Estimates, from a fitted model

# ML-estimated lattice thermal conductivity [W/(m K)]; ML-estimated Vickers hardness [GPa]; ML-estimated thermal conductivity κ [W/(cm K)]; ML-estimated shear modulus [GPa]; ML-estimated average atomic volume [Å³]
YbPSe | 3.6 3.9 0.021 35.7 21.3
Cd2YbBr2 | 1.5 1.0 0.012 15.6 28.7
Sc2Mg2O5 | 7.5 10 0.066 86 11.01
Bi2FeTe | 1.3 1.2 0.030 16.5 27.3
GaCa3Sb3 | 1.3 2.8 0.015 23.9 29.4
Bi2CdTiZr2 | 3.3 3.3 0.037 44.1 22.7
Ce0.91Sb11.97Ni0.2Fe3.8 | 1.4 4.4 0.017 57 22.3
Hf0.83Ge0.25Si0.75Te4 [Cmc21] | 1.1 2.1 0.009 17.4 29.5
As6RhRu | 7.0 7.4 0.056 73 18.41
AgRb2Sb | 0.63 0.79 0.008 7.4 37.2
ScCoAu | 6.2 5.8 0.11 51 16.08
Sr2NiSe3 | 1.7 2.2 0.012 22.7 25.6
La0.89Fe3.92Cr0.08As12.02 | 3.6 7.8 0.034 89 16.95
CoAs0.04P2.96 | 29 14 0.22 123 14.29
Cd4TmSr2Sb5 | 0.9 2.0 0.010 22.0 29.5
EuSiP [P4/nmm] | 5.1 5.1 0.047 41.7 23.0